Surrogate-model predictions for known or invented materials (not first-principles results):

With ML-HSE06 + spin-orbit coupling, we obtain for Ga0.4375In0.5625P/In0.6875Al0.25Ga0.0625As, (001) orientation, at the in-plane lattice constant of GaAs a predicted band gap of In0.5625Ga0.4375P of 1.86 eV.

With ML-HSE06 + spin-orbit coupling, we obtain for AlP0.875As0.125/ZnTe0.4375S0.5625, (001) orientation, at the in-plane lattice constant of GaAs a predicted band gap of AlAs0.125P0.875 of 1.91 eV.

With ML-HSE06 + spin-orbit coupling, we obtain for Al0.0625In0.9375P/Ga0.875Al0.125As, (110) orientation, at the in-plane lattice constant of Ge a predicted band gap of In0.9375Al0.0625P of 1.49 eV.

With ML-HSE06 + spin-orbit coupling, we obtain for In0.5625Ga0.4375As/In0.625Ga0.375As0.5P0.5 on GaAs(001) a predicted band gap of In0.5625Ga0.4375As of 0.69 eV.

Calculations on Ge/Ge0.875Si0.125, (001) orientation, at the in-plane lattice constant of GaAs0.375Sb0.625 with ML-HSE06 + spin-orbit coupling yield a predicted band gap of Ge of 0.241 eV.

Calculations on GaN/Ga0.625In0.375N, (0001) orientation, at the in-plane lattice constant of GaN with ML-HSE06 + spin-orbit coupling yield a predicted band gap of GaN of 3.27 eV.

Calculations on In0.125Al0.875As0.375P0.625/Ga0.625In0.375P, (001) orientation, at the in-plane lattice constant of GaAs with ML-HSE06 + spin-orbit coupling yield a predicted band gap of In0.125Al0.875As0.375P0.625 of 1.96 eV.

With ML-HSE06 + spin-orbit coupling, we obtain for GaSb0.1875P0.8125/AlP, (110) orientation, at the in-plane lattice constant of GaAs a predicted band gap of GaP0.8125Sb0.1875 of 1.53 eV.